Values estimated by a neural network:

With ML-r2SCAN with HSE06's shift, we obtain for amorphous Ta63Al30Ti7 oxide (remark: a learned potential made the glass; this method failed a lab check) an estimated Tauc gap of 4.61 eV. Calculations on a-Ni68Y20Fe12 with ML-DFT-r2SCAN (remark: a learned potential made the glass) yield a density of 7.50 g/cm3.